| Compound | Functional | Remark | Ideal work of separation [J/m^2] |
|---|---|---|---|
| In(101) on a ReO<sub>3</sub>(110) (rhenium trioxide type) substrate | ML-r²SCAN+rVV10 | this method failed a lab check | 0.74 |
| Sr(001) on a RuO<sub>2</sub>(101) (rutile type) substrate | ML-r²SCAN+rVV10 | this method failed a lab check | 3.02 |